Values estimated by a neural network for real and hypothetical materials (not simulated directly).

| Formula | Symmetry | Case | Theory | Remark | Result |
|---|---|---|---|---|---|
| Cd3CuTe2Ti9 | Fmm2 | - | ML-r2SCAN meta-GGA | - | intensity reflection coefficient at 550 nm 51 % |
| CaP2 | I4122 | interstitial H, in the growth that favours it most | ML-r2SCAN with HSE06 band edges | further charges may be stable | formation energy E_f of the defect with charge -1 for a Fermi level at the top of the valence band 2.8 eV |
| F-terminated diamond (110) with a Mo3Ge overlayer | - | - | ML-r2SCAN with HSE06 band edges | this method failed a lab check | hole barrier height 4.3 eV |
| Ta6W5Co | Immm | - | ML-r2SCAN meta-GGA | - | Fermi-level density of states 0.52 per eV per atom |
| YNi2Sr3 | P-3m1 | - | ML-r2SCAN meta-GGA | - | mass per unit volume 3.7 g/cm³ |
| C32H26O2 | P-1 | - | ML-r2SCAN+rVV10 shifted to the HSE06 gap | - | linear absorption coefficient (direct transitions, 589 nm) 0 per μm |
| Y3AgAu2Zn2Ga | Amm2 | - | ML-r2SCAN meta-GGA | - | speed of sound (longitudinal) 3.9 km/s |
| B2H6ClCuSe | P21/c | - | ML-r2SCAN+rVV10 shifted to the HSE06 gap | - | refractive index n (λ = 589 nm) 1.8 |
| Ba2SiZrO6 | Fm-3m | - | ML-GW (G0W0 from r2SCAN) | - | predicted fundamental gap including spin–orbit effects 5.7 eV |
| Na6Fe2O5 | Cm | - | ML-r2SCAN+U+rVV10 | - | bulk modulus 54 GPa |
| BaNbAsO6 | P312 | - | ML-r2SCAN+U | - | stiffness matrix element C11 225 GPa |
| Cs3LaAl3Cu3Te9 | Cc | - | ML-r2SCAN+rVV10 shifted to the HSE06 gap | - | linear absorption coefficient (direct transitions, 589 nm) 0 per μm |